Surrogate-model predictions for known or invented materials (not first-principles results):

Calculations on Hf7SnO [P3m1, trigonal] with ML-r²SCAN yield an elastic constant C13 of 81 GPa.

With ML-r²SCAN, we obtain for Rb2BaBeH6 [P2_1/m, monoclinic] a theoretical density of 2.96 g/cm³.

Calculations on TiCr2Ni9 [P4/mmm, tetragonal] with ML-r²SCAN yield an absorptance averaged over the solar spectrum in the opaque limit of 35.7 %.

Calculations on ZnCoSe2 [I-42d, tetragonal] (at 300 K) with ML-r2SCAN+rVV10 yield a LTC along the c-axis of 17.8 W/m-K.